Formula, Symmetry, Case, Method, Specific surface energy [J/m^2]
Ba8PtAs2, C2/m, (100) slab, ML-r2SCAN, 0.29